{"formula": "Ca3Co4Si4", "sg": "#217", "xc": "ML-r2SCAN meta-GGA", "permittivity at 633 nm (ε2)": 14}
{"formula": "Mg3Ni2Ta", "sg": "#63", "xc": "ML-r2SCAN meta-GGA", "interband ε2 (1.5 eV)": 24}
{"formula": "Ga9Ru2Yb3", "sg": "#71", "xc": "ML-r2SCAN meta-GGA", "reflectance (450 nm) [%]": 51}
{"formula": "B7FMg4O20Zn6", "sg": "#2", "xc": "ML-r2SCAN shifted to the HSE06 gap", "direct absorption at 589 nm [per μm]": 0}
{"formula": "F12HgTa2", "sg": "#2", "xc": "ML-r2SCAN+rVV10", "elastic constant (C44) [GPa]": 12}
{"formula": "AgNNi3", "sg": "#221", "xc": "ML-r2SCAN meta-GGA", "absorption of a small sphere in water (400 to 700 nm) [μm²/μm³]": 17}
{"formula": "Mn5Mo", "sg": "#167", "xc": "ML-r2SCAN meta-GGA", "states at the Fermi level [per eV per atom]": 0.7}
{"formula": "O5PtSrY2", "sg": "#127", "xc": "ML-HSE06 hybrid DFT", "refractive index": 2.1}
{"formula": "Ga2AlP3", "sg": "I-4m2", "xc": "ML-r2SCAN+rVV10", "vibrational free energy (100 K) [meV/atom]": 49}
{"formula": "Hg6HoRu3Tl2V2", "sg": "#160", "xc": "ML-r2SCAN meta-GGA", "remark": "4f moments left out", "spin polarisation of current [%]": 3}
{"formula": "pyrochlore Hg2O7Sb2", "xc": "ML-r2SCAN meta-GGA", "electronic polarisability [Å³ per formula unit]": 19}
{"formula": "CuSe4Y2", "sg": "#11", "xc": "ML-r2SCAN meta-GGA", "permittivity at 633 nm (ε2)": 3}
{"formula": "Ag2AlGaO4", "sg": "#82", "case": "gallium-site magnesium, in the growth that favours it most", "xc": "ML-r2SCAN+rVV10 with HSE06 band edges", "remark": "further charges may be stable", "formation energy with Fermi level at valence band top (charge -1) [eV]": 2.1}
{"formula": "Al6Mg8NiPd3", "sg": "#143", "xc": "ML-r2SCAN meta-GGA", "Poisson ratio": 0.28}
{"formula": "Au2Yb", "sg": "#74", "xc": "ML-r2SCAN meta-GGA", "cohesive energy with spin-orbit coupling [eV/atom]": 3.9}
{"formula": "BiCuP2S6", "sg": "#2", "xc": "ML-r2SCAN+rVV10", "Young's modulus [GPa]": 48}
{"formula": "ScAlSiPtO6", "sg": "C2/c", "xc": "ML-r2SCAN shifted to the HSE06 gap", "estimated onset above band gap [eV]": 0.34}
{"formula": "AlCr3Li4O8", "sg": "#10", "xc": "ML-r2SCAN meta-GGA", "elastic constant (C66) [GPa]": 122}
{"formula": "In2GaNi16Pt5", "sg": "P-31m", "xc": "ML-r2SCAN meta-GGA", "states at the Fermi level [per eV per atom]": 0.9}
{"formula": "Sr3MgNb2O9", "sg": "P-3m1", "xc": "ML-r2SCAN meta-GGA", "Young's modulus [GPa]": 229}
{"formula": "Ga3AsP3WSe4", "sg": "P21", "xc": "ML-r2SCAN meta-GGA", "bulk over shear modulus": 1.5}
{"formula": "YNiCuAl2", "sg": "I-4m2", "xc": "ML-r2SCAN meta-GGA", "mean interband ε2 from 800 to 2500 nm": 27}
{"formula": "Bi2Ni2Y7", "sg": "#44", "xc": "ML-r2SCAN meta-GGA", "largest spin moment within a sphere [μB]": 0.3}
{"formula": "Cs2IrNa2O4", "sg": "#12", "xc": "ML-r2SCAN meta-GGA", "log moment slope with log volume": 0.1}